glassy Si33.8Sr4.2O42.1N19.8; an ML model of a learned potential; specific mass: 2.80 g/cm3